Zr3CoCu2 [Cmmm], (001) surface by ML-RPBE -> adsorption energy of OH by RPBE -1.8 eV
CuGa2 on BAs(110) by ML-r2SCAN with HSE06 band edges (remark: this method failed a lab check) -> electron barrier 1.6 eV